Estimates for ideal, clean interfaces

Task: estimate the estimated r2SCAN+rVV10 result for P63/mmc Ti(0001) on R32 Ni3Se2(10-11).
Answer: separation work 3.41 J/m^2

Q: What does estimated r2SCAN+rVV10 give for a tungsten disulfide (0001)/Sr2ZnN2 (110) stack?
A: The separation work is 0.5 J/m^2.

Q: What does estimated r2SCAN+rVV10 give for a HfIr3 (111)/lanthanum tristannide (100) stack?
A: The separation work is 3.31 J/m^2.

Task: estimate the estimated r2SCAN+rVV10 result for a zinc tin phosphide (110)/HgCdTe2 (100) [zincblende (110)] stack.
Answer: separation work 0.58 J/m^2

Q: What does estimated r2SCAN+rVV10 give for P6/mmm NdGa2(10-11) on Immm V3B4(112)?
A: The separation work is 2.75 J/m^2.

Q: What does estimated r2SCAN+rVV10 give for a gold (110)/chromium nitride (100) stack (remark: this method failed a lab check: work of separation)?
A: The separation work is 1.59 J/m^2.

Q: What does estimated r2SCAN+rVV10 give for a V3B2 (100)/Ta3B2 (100) stack?
A: The separation work is 4.98 J/m^2.

Q: What does estimated r2SCAN+rVV10 give for a lanthanum tristannide (100)/scandium tantalate (11-1) stack (remark: this method failed a lab check: work of separation)?
A: The separation work is 1.03 J/m^2.

Task: estimate the estimated r2SCAN+rVV10 result for a LaMg3 (110)/rhombohedral indium monoselenide (0001) stack (remark: this method failed a lab check: work of separation).
Answer: separation work 0.99 J/m^2

Task: estimate the estimated r2SCAN+rVV10 result for an InGaAs2 (100) [zincblende (110)]/antimony selenide (100) stack.
Answer: separation work 0.36 J/m^2

Q: What does estimated r2SCAN+rVV10 give for a vanadium (100)/ThRh3 (110) stack?
A: The separation work is 5.74 J/m^2.

Task: estimate the estimated r2SCAN+rVV10 result for a gold (110)/tellurium trioxide (01-12) stack (remark: this method failed a lab check: work of separation).
Answer: separation work 1.77 J/m^2

Q: What does estimated r2SCAN+rVV10 give for a Co2FeAl (111)/K2HgO2 (110) stack (remark: this method failed a lab check: work of separation)?
A: The separation work is 1.66 J/m^2.

Task: estimate the estimated r2SCAN+rVV10 result for an erbium antimonide (100)/IrGe4 (10-11) stack.
Answer: separation work 1.47 J/m^2

Q: What does estimated r2SCAN+rVV10 give for an yttrium monosilicide (001)/Sr2Sn (101) stack (remark: this method failed a lab check: work of separation)?
A: The separation work is 1.38 J/m^2.

Q: What does estimated r2SCAN+rVV10 give for a tantalum carbide (100)/cubic gallium nitride (100) stack (remark: this method failed a lab check: work of separation)?
A: The separation work is 3.46 J/m^2.